# ML estimates for known or invented materials (not calculations)

We ran ML-r2SCAN+rVV10 on a-Zr₂₈C₄₇N₂₅ (at.%, 2.970 g/cm3) (remark: a learned potential made the glass) and found that its Young's modulus is 314 GPa. We ran ML-r2SCAN+rVV10 on a-HfO₂–Ta₂O₅–Al₂O₃ (70.1 mol% HfO₂, 18.8 mol% Ta₂O₅, 11 mol% Al₂O₃) (remark: a learned potential made the glass) and found that its Young's modulus is 133 GPa. We ran ML-r2SCAN+rVV10 on a-SiO₂–Li₂O–B₂O₃ (76.5 mol% SiO₂, 17.3 mol% Li₂O, 6.2 mol% B₂O₃) (remark: a learned potential made the glass) and found that its Young's modulus is 62 GPa. When a-SiO₂–P₂O₅–BaO–Na₂O (61.6 mol% SiO₂, 18.9 mol% P₂O₅, 12.6 mol% BaO, 6.9 mol% Na₂O) is calculated with ML-r2SCAN+rVV10 (remark: a learned potential made the glass), the Young's modulus is 47.0 GPa. When amorphous Ni37Al36Ge14Ti13 oxide is calculated with ML-r2SCAN+rVV10 (remark: a learned potential made the glass), the Young's modulus is 119 GPa. When a-Ta₂O₅–La₂O₃–TiO₂ (35.8 mol% Ta₂O₅, 30.8 mol% La₂O₃, 33.3 mol% TiO₂) is calculated with ML-r2SCAN+rVV10 (remark: a learned potential made the glass), the Young's modulus is 90 GPa. When a-Ga₂O₃–La₂O₃ (64 mol% Ga₂O₃, 36 mol% La₂O₃) is calculated with ML-r2SCAN+rVV10 (remark: a learned potential made the glass), the Young's modulus is 89 GPa. We ran ML-r2SCAN+rVV10 on a-Bi₂O₃–Y₂O₃ (67 mol% Bi₂O₃, 33 mol% Y₂O₃) (remark: a learned potential made the glass) and found that its Young's modulus is 53 GPa. We ran ML-r2SCAN on Co₈₁Fe₅B₁₄ metallic glass (at.%) (remark: a learned potential made the glass; the modulus is about 15% above a fully relaxed glass's) and found that its Young's modulus is 166 GPa. We ran ML-r2SCAN+rVV10 on a-Ca₇₆N₁₆H₈ (at.%, 2.189 g/cm3) (remark: a learned potential made the glass) and found that its Young's modulus is 30.3 GPa. We ran ML-r2SCAN+rVV10 on amorphous Ga11In6Se83 (remark: a learned potential made the glass) and found that its Young's modulus is 18.0 GPa. When a-Co₄₈Zr₆B₄₆ (at.%) is calculated with ML-r2SCAN (remark: a learned potential made the glass; the modulus is about 15% above a fully relaxed glass's), the Young's modulus is 227 GPa. We ran ML-r2SCAN+rVV10 on amorphous P56Ru27Al17 oxynitride with 36% N (remark: a learned potential made the glass) and found that its Young's modulus is 113 GPa. When amorphous Fe57B26Si7Mo10 is calculated with ML-r2SCAN (remark: a learned potential made the glass; the modulus is about 15% above a fully relaxed glass's), the Young's modulus is 194 GPa. We ran ML-r2SCAN+rVV10 on a-Si₀.₅₉B₀.₂₁Al₀.₂O₀.₇₂N₀.₇₂ (remark: a learned potential made the glass) and found that its Young's modulus is 149 GPa. We ran ML-r2SCAN on Fe₄₄Zr₂₉Ta₂₁W₆ metallic glass (at.%) (remark: a learned potential made the glass; the modulus is about 15% above a fully relaxed glass's) and found that its Young's modulus is 103 GPa.